## Fd-3m MgAl2O4(111) on P63/mmc MoTe2(0001)
ML-r2SCAN+rVV10 results
remark: this method failed a lab check
W$_{sep}$: 0.79 J/m2

## Ir$_3$Bi/a-ZrO$_2$ stack
ML-r2SCAN results
remark: a learned potential made the glass; this method failed a lab check
effective work function (EWF): 4.48 eV

## Zr$_8$B$_6$N$_4$Te [#187]
ML-r2SCAN results
E$_f$: -1.37 eV/atom

## CdMo6Te8 [R-3]
ML-HSE06 results
estimated E$_{gap}$: 0.00 eV

## β-Al$_{0.25}$In$_{0.25}$Ga$_{1.5}$O$_3$–β-AlIn$_{0.25}$Ga$_{0.75}$O$_3$ heterointerface (substrate: β-Ga$_2$O$_3$($\bar{2}$01))
an ML model of a dielectric-dependent hybrid + SOC results
remark: this method failed a lab check
valence band discontinuity ΔE$_v$ (positive if higher in β-Al$_{0.25}$In$_{0.25}$Ga$_{1.5}$O$_3$): 0.18 eV

## GaAg$_2$Te$_3$ [#1]
ML-r2SCAN results
bulk modulus K: 43.5 GPa

## BiYSr$_2$Se$_5$ [#62]
ML-HSE06 results
estimated E$_{gap}$: 2.19 eV

## CuInS2 [I-42d], In on S's site
ML-r2SCAN+rVV10 with HSE06 band edges results
remark: further charges may be stable
(0/1-) level relative to the valence band maximum: 1.24 eV

## Ti (titanium) [#194], dilute O dopant
ML-r2SCAN results
solution enthalpy referenced to the pure solute element: -3.88 eV

## Ti$_2$Te(102) surface [#60]
ML-r2SCAN results
surface energy per unit area: 1.09 J/m2

## Na4CaO4 [P-1], (011) surface
ML-r2SCAN+rVV10 results
VBM depth below vacuum: 2.77 eV

## PbPd$_3$ [#64]
ML-PBEsol results
bulk modulus K: 157 GPa

## Cu$_2$Y$_2$O$_2$TeS [#99]
ML-r2SCAN results
average linear thermal expansion coefficient at 300 K: 14.6 ppm/K

## Mg3B2N4 [Pnna], (010) surface
ML-r2SCAN results
VBM depth below vacuum: 4.52 eV

## AgHg2AlS4 [I-42m]
ML-r2SCAN results
r2SCAN electronic dielectric constant: 7.01

## BaAsSe$_3$ [#14], substitutional Cl impurity at the Se site, at the chemical potential limit most favorable to the defect
ML-r2SCAN+rVV10 with HSE06 band edges results
remark: further charges may be stable
formation energy with the Fermi level at midgap: 1.19 eV